ML BiOCl on a Sc(0001) electrode | ML-r2SCAN+rVV10 with HSE06 band edges (remark: this method failed a lab check) | barrier height ΦBn: 0.40 eV
a-HfO2 with a largely disordered SbPb metal gate | ML-r2SCAN meta-GGA (remark: a learned potential made the glass) | work of adhesion Wad for rigid separation: 0.37 J m-2
Na2Mo4O13 (P-1), (010)-oriented surface, from the bulk band edges | ML-r2SCAN meta-GGA | ionization potential: 7.31 eV
Pd(111) deposited on TiC(001) | ML-r2SCAN+rVV10 (remark: this method failed a lab check) | interfacial work of separation: 3.21 J m-2
melt-quenched amorphous HfO2-ZrO2-Ta2O5-GeO2 (37.4 mol% ZrO2, 17 mol% Ta2O5 and 7 mol% GeO2, balance HfO2) | ML-r2SCAN+rVV10 (remark: a learned potential made the glass) | density: 7.45 g/cc
Tm5Ga2Te2 (Cmce) | ML-r2SCAN meta-GGA | G: 34.7 GPa
Ge3N2 (P4/mmm), (110) surface | ML-r2SCAN meta-GGA | work function Φ: 4.47 eV
HgAsI (P42/ncm) | ML-HSE06 hybrid DFT | high-frequency dielectric constant: 8.1
LiIr2O6 (P4_2/mnm), interstitial oxygen (O_i) diffusion, path: the easiest | ML-r2SCAN on a learned potential's paths | migration energy: 0.74 eV
TiW2C3 (P6_3/mmc) | ML-r2SCAN meta-GGA | G: 242 GPa
ordered ZnSiAs0.5P1.5 (P2_1/c) | ML-r2SCAN meta-GGA | high-frequency dielectric constant: 9.9
InVO4 (Pnma), (110)-oriented surface | ML-r2SCAN+rVV10 | surface energy per unit area: 0.96 J m-2
RaSr2Sb2 (P-3m1) | ML-HSE06 hybrid DFT | predicted Eg: 1.82 eV
melt-quenched amorphous In2O3-SnO2-Al2O3-Ga2O3 (38.9 mol% In2O3, 14.3 mol% Al2O3 and 5.6 mol% Ga2O3, balance SnO2) | ML-r2SCAN+rVV10 (remark: a learned potential made the glass) | density: 6.17 g/cc
W2CP (P6_3/mmc) | ML-r2SCAN meta-GGA (remark: without LO-TO splitting) | highest-frequency Γ mode without LO–TO splitting: 667 cm⁻¹
CsGeSbTe3 (P3m1) | ML-r2SCAN meta-GGA | predicted Eg: 0.81 eV
ML SnO on a Rh(111) electrode | ML-r2SCAN+rVV10 | work of adhesion W_adh for rigid separation: 2.33 J m-2
paralstonite Ba0.5Ca0.5CO3, hydrogen interstitial, at the defect's most favorable μ limit | ML-r2SCAN with HSE06 band edges (remark: further charges may be stable) | formation energy (EF = Eg/2): 1.86 eV
Mn2BeGa2Cu9Ni2 (F-43m) | ML-r2SCAN meta-GGA | G: 54 GPa
ordered Sb2Se0.75S2.25 (P-1), neutral selenium monovacancy, Se-rich regime | ML-r2SCAN+rVV10 | energy of formation: 1.64 eV
CsRbNaP (P-3m1) | ML-evGW0 | predicted Eg: 1.39 eV
Pd5SnP (P4/mmm), (112) surface | ML-r2SCAN meta-GGA | work function Φ: 4.81 eV
Mg5O4(OH)2 (P-3m1) | ML-r2SCAN meta-GGA | me*: 0.47 m_0
MnPt(110) (P4/mmm)/NdRhO3(100) (Pnma) interface | ML-r2SCAN+rVV10 with HSE06 band edges (remark: this method failed a lab check; 4f levels left out) | barrier height ΦBn: 1.03 eV